# Approximate values from a learned model for possibly hypothetical materials (not simulated directly)

ML-r2SCAN predicts that a (10-2)-oriented surface of C12H7CuN6O2 (P21) (from the bulk band edges) has an ionisation energy of 4.73 eV.

ML-r2SCAN+U gives the (101) surface of Zn3(AsO4)2 (P21/c) (from the bulk band edges) an ionisation energy of 8.12 eV.